Neural-network predictions for materials that may not exist:

ZrO₂–NbSb interface / ML-DFT (r2SCAN) (remark: a learned potential made the glass; this method failed a lab check) / effective work function 4.41 eV
Al₂O₃–crystalline IrNb interface / ML-DFT (r2SCAN) (remark: a learned potential made the glass; this method failed a lab check) / effective work function 4.39 eV
HfSiO₄–Cr interface, with 7 interfacial O atoms per nm² / ML-DFT (r2SCAN) (remark: a learned potential made the glass; this method failed a lab check) / effective work function 4.91 eV
HfSiO₄–LaOs interface / ML-DFT (r2SCAN) (remark: a learned potential made the glass; this method failed a lab check) / effective work function 3.69 eV
ZrO₂–IrOs interface / ML-DFT (r2SCAN) (remark: a learned potential made the glass; this method failed a lab check) / effective work function 4.63 eV
TaTc on amorphous SiO2 / ML-DFT (r2SCAN) (remark: a learned potential made the glass; this method failed a lab check) / effective work function 4.06 eV
ZrO₂–crystalline Ir₃Ag interface / ML-DFT (r2SCAN) (remark: a learned potential made the glass; this method failed a lab check) / effective work function 4.80 eV
crystalline Hf3VN4 on amorphous HfO2 / ML-DFT (r2SCAN) (remark: a learned potential made the glass; this method failed a lab check) / effective work function 3.58 eV
HfSiO₄–CaTi₃ interface / ML-DFT (r2SCAN) (remark: a learned potential made the glass; this method failed a lab check) / effective work function 3.64 eV
crystalline Pd3Mo on amorphous HfO2 with 2 O/nm² between them / ML-DFT (r2SCAN) (remark: a learned potential made the glass; this method failed a lab check) / effective work function 4.83 eV
SiO₂–BaOs interface / ML-DFT (r2SCAN) (remark: a learned potential made the glass; this method failed a lab check) / effective work function 2.83 eV
HfSiO₄–crystalline Ta₃ZrN₄ interface, with 7 interfacial O atoms per nm² / ML-DFT (r2SCAN) (remark: a learned potential made the glass; this method failed a lab check) / effective work function 4.99 eV
Pd3Be on amorphous ZrO2 / ML-DFT (r2SCAN) (remark: a learned potential made the glass; this method failed a lab check) / effective work function 4.60 eV
ZrO₂–largely disordered Zr₃Sc interface / ML-DFT (r2SCAN) (remark: a learned potential made the glass; this method failed a lab check) / effective work function 3.56 eV
ZrO₂–Pt₃Y interface / ML-DFT (r2SCAN) (remark: a learned potential made the glass; this method failed a lab check) / effective work function 4.41 eV
HfO₂–Mg₃Hf interface, with 7 interfacial O atoms per nm² / ML-DFT (r2SCAN) (remark: a learned potential made the glass; this method failed a lab check) / effective work function 3.33 eV